Learned estimates of DFT results for possibly hypothetical materials:

non-crystalline Zr₁₃.₆Ti₉.₈Hf₇.₁Al₃.₄O₆₆.₁ by ML-DFT-r2SCAN (remark: a learned potential made the glass) => static relative permittivity ε_r 22.1
non-crystalline Si₂₂.₂Al₁₆.₁O₄₈.₁N₁₃.₆ by ML-DFT-r2SCAN (remark: a learned potential made the glass) => static relative permittivity ε_r 6.64
non-crystalline Te-doped In₂O₃ (21 cation % Te) by ML-DFT-r2SCAN (remark: a learned potential made the glass) => static relative permittivity ε_r 16.9
non-crystalline Si₂₀.₄K₁₃.₇P₃.₉W₁.₂O₆₀.₉ by ML-DFT-r2SCAN (remark: a learned potential made the glass) => static relative permittivity ε_r 5.64
amorphous Ta58Al42 oxide by ML-DFT-r2SCAN (remark: a learned potential made the glass) => static relative permittivity ε_r 13.0
non-crystalline Sn₁₂In₁₂Te₁₁.₃O₆₄.₇ by ML-DFT-r2SCAN (remark: a learned potential made the glass) => static relative permittivity ε_r 15.8
non-crystalline Te₁₆.₃W₁₂.₈O₇₀.₉ by ML-DFT-r2SCAN (remark: a learned potential made the glass) => static relative permittivity ε_r 21.6
non-crystalline In₁₁Si₉.₉Ga₉.₆Ge₆.₂O₆₃.₂ by ML-DFT-r2SCAN (remark: a learned potential made the glass) => static relative permittivity ε_r 9.5
non-crystalline Sr₂₀.₄Si₁₆B₄.₅O₅₉.₁ by ML-DFT-r2SCAN (remark: a learned potential made the glass) => static relative permittivity ε_r 9.2
non-crystalline Si₁₉.₅Ba₈P₇.₃O₆₅.₂ by ML-DFT-r2SCAN (remark: a learned potential made the glass) => static relative permittivity ε_r 6.58
non-crystalline tin-tellurium-sulfur (3 at.% Sn, 7 at.% Te and 90 at.% S) by ML-DFT-r2SCAN (remark: a learned potential made the glass) => static relative permittivity ε_r 6.37
non-crystalline Si₁₅.₆Ta₁₄.₁B₁.₆O₆₈.₈ by ML-DFT-r2SCAN (remark: a learned potential made the glass) => static relative permittivity ε_r 8.4